# Learned estimates of DFT results for known or invented materials (not first-principles results)

[ML-r2SCAN] RbAs₂S₃ in P-3m1, No. 164: in-plane electron effective mass m*ab = 0.57 m₀